Machine-learning estimates for possibly hypothetical materials:

[ML-r2SCAN+rVV10 and r2SCAN] Tl2HfSe3 in P21/m: Eb (hole polaron) = 22 meV
[ML-r2SCAN] Y2IrC in Amm2: ε2 at 0.75 eV excluding the intraband (Drude) term = 25